| Formula | Space group | Case | Method | Result |
|---|---|---|---|---|
| trigonal MgZnS2 | P3m1 | at a temperature of 300 K | ML-r2SCAN+rVV10 | isotopically pure lattice thermal conductivity 19 W/(m K) |
| monoclinic YNaO2 | P2_1/c | - | ML-r2SCAN | mean lattice thermal conductivity with one isotope of each element at 300 K by the Boltzmann equation in r2SCAN 6 W/(m K) |
| Bi2Te3 | R-3m | at 300 K | ML-r2SCAN+rVV10 | isotopically pure lattice thermal conductivity 1.7 W/(m K) |
| C6H10N4 | Cmce | - | ML-r2SCAN | mean lattice thermal conductivity with one isotope of each element at 300 K by the Boltzmann equation in r2SCAN 2.9 W/(m K) |
| hexagonal KCaH3 | P6_3/mmc | temperature: 300 | ML-r2SCAN | mean lattice thermal conductivity with one isotope of each element at 300 K by the Boltzmann equation in r2SCAN 5 W/(m K) |
| monoclinic Nd2GaFeGe4O14 | P2_1/c | - | ML-r2SCAN | mean lattice thermal conductivity with one isotope of each element at 300 K by the Boltzmann equation in r2SCAN 3.1 W/(m K) |
| orthorhombic K5FeO2I2 | Pbam | at a temperature of 300 K | ML-r2SCAN+rVV10 | isotopically pure lattice thermal conductivity 0.9 W/(m K) |
| monoclinic PdIn6Ga2O8 | P2_1 | - | ML-r2SCAN | mean lattice thermal conductivity with one isotope of each element at 300 K by the Boltzmann equation in r2SCAN 6 W/(m K) |
| Sb2Te3 | R-3m | temperature: 300 | ML-r2SCAN+D4 | mean lattice thermal conductivity with one isotope of each element at 300 K by the Boltzmann equation in r2SCAN 1.5 W/(m K) |
| trigonal K2Li2Cd2Ga2S7 | P3m1 | at a temperature of 300 K | ML-r2SCAN | isotopically pure lattice thermal conductivity 2.4 W/(m K) |
| cubic mercury(II) sulfide | F-43m | temperature: 300 | ML-r2SCAN | mean lattice thermal conductivity with one isotope of each element at 300 K by the Boltzmann equation in r2SCAN 0.9 W/(m K) |
| Mn5O3F13 | P-1 | at 300 K | ML-r2SCAN+U+rVV10 | isotopically pure lattice thermal conductivity 3 W/(m K) |
| orthorhombic CrYCuSe2S | Cmcm | at a temperature of 300 K | ML-r2SCAN | isotopically pure lattice thermal conductivity 2.5 W/(m K) |
| NaAlTiO4 | Pmc21 | at 300 K | ML-r2SCAN+U | isotopically pure lattice thermal conductivity 6 W/(m K) |
| monoclinic disodium pentasulfide | Cc | at a temperature of 300 K | ML-r2SCAN+rVV10 | isotopically pure lattice thermal conductivity 0.6 W/(m K) |
| trigonal Cs2K4MgZnO5 | P-3m1 | at a temperature of 300 K | ML-r2SCAN | isotopically pure lattice thermal conductivity 1.4 W/(m K) |
| orthorhombic H8C2Se2NO | Pna2_1 | at a temperature of 300 K | ML-r2SCAN | isotopically pure lattice thermal conductivity 1.1 W/(m K) |
| trigonal ScSiSe3 | P-31m | - | ML-r2SCAN | mean lattice thermal conductivity with one isotope of each element at 300 K by the Boltzmann equation in r2SCAN 8 W/(m K) |
| triclinic Rb4CdSeS2 | P-1 | temperature: 300 | ML-r2SCAN | mean lattice thermal conductivity with one isotope of each element at 300 K by the Boltzmann equation in r2SCAN 0.5 W/(m K) |
| rhombohedral Zn8Se7S2 | R-3 | - | ML-r2SCAN | mean lattice thermal conductivity with one isotope of each element at 300 K by the Boltzmann equation in r2SCAN 5 W/(m K) |
| AlBO3 | P-4m2 | at 300 K | ML-r2SCAN | isotopically pure lattice thermal conductivity 54 W/(m K) |
| monoclinic Ba5Se4S | C2/c | at a temperature of 300 K | ML-r2SCAN+rVV10 | isotopically pure lattice thermal conductivity 5 W/(m K) |
| Fr4Mn3Br10 | I4/mmm | at 300 K | ML-r2SCAN+U+rVV10 | isotopically pure lattice thermal conductivity 0.6 W/(m K) |
| orthorhombic Ba5Y4Te4S7 | Imm2 | at a temperature of 300 K | ML-r2SCAN+rVV10 | isotopically pure lattice thermal conductivity 2.1 W/(m K) |
| monoclinic Ba12FeTi3S20 | Pm | at a temperature of 300 K | ML-r2SCAN+rVV10 | isotopically pure lattice thermal conductivity 0.7 W/(m K) |
| BaSrMgTeO6 | P4/nmm | at 300 K | ML-r2SCAN | isotopically pure lattice thermal conductivity 4 W/(m K) |
| trigonal Ba2OSe | P3_121 | at a temperature of 300 K | ML-r2SCAN+rVV10 | isotopically pure lattice thermal conductivity 1.5 W/(m K) |
| triclinic ferrous hydride | P-1 | temperature: 300 | ML-r2SCAN | mean lattice thermal conductivity with one isotope of each element at 300 K by the Boltzmann equation in r2SCAN 16 W/(m K) |
| HgSiSe3 | Pnma | - | ML-r2SCAN | mean lattice thermal conductivity with one isotope of each element at 300 K by the Boltzmann equation in r2SCAN 0.7 W/(m K) |
| rhombohedral MgZr(GaO3)2 | R-3 | at a temperature of 300 K | ML-r2SCAN | isotopically pure lattice thermal conductivity 6 W/(m K) |
| rhombohedral dysprosium sulfofluoride | R-3m | at a temperature of 300 K | ML-r2SCAN | isotopically pure lattice thermal conductivity 5 W/(m K) |
| B4As3Sb | P-43m | temperature: 300 | ML-r2SCAN | mean lattice thermal conductivity with one isotope of each element at 300 K by the Boltzmann equation in r2SCAN 223 W/(m K) |